Estimated by a model fitted to DFT

According to ML-predicted r2SCAN+rVV10, P63/mmc TaS2(0001) on C2/m TaAs2(10-1) has a work per unit area to separate the interface into two free surfaces of 0.46 J/m². According to ML-predicted r2SCAN+rVV10, tetragonal V3S(110) on a monoclinic Ti8Se3(20-1) substrate has a work per unit area to separate the interface into two free surfaces of 3.8 J/m². At the ML-predicted r2SCAN+rVV10 level, cubic IrAs3(110) on a hexagonal NaO(10-10) substrate shows a work per unit area to separate the interface into two free surfaces of 1.35 J/m². According to ML-predicted r2SCAN+rVV10, cubic MgAu(110) on a cubic CuS2(110) substrate has a work per unit area to separate the interface into two free surfaces of 1.39 J/m². At the ML-predicted r2SCAN+rVV10 level, cubic MgPd(110) on a cubic NiSi2(110) substrate shows a work per unit area to separate the interface into two free surfaces of 2.53 J/m². At the ML-predicted r2SCAN+rVV10 level, Pm-3m Ba3SnO(111) on Pnma Co2Si(100) shows a work per unit area to separate the interface into two free surfaces of 2.53 J/m². At the ML-predicted r2SCAN+rVV10 level, cubic RuTe2(110) on a cubic GaN(110) substrate shows a work per unit area to separate the interface into two free surfaces of 0.94 J/m². At the ML-predicted r2SCAN+rVV10 level, orthorhombic Nb2C(201) on a rhombohedral RbNdO2(0001) substrate (remark: this method failed a lab check: work of separation) shows a work per unit area to separate the interface into two free surfaces of 0.53 J/m².